Machine-learning estimates, not calculations

monoclinic HfO2, Ca on Hf's site next to Fe on Hf's site
functional: ML-predicted HSE06
remark: shallow levels aren't counted
-2/-3 ionization level above the VBM: 1.8 eV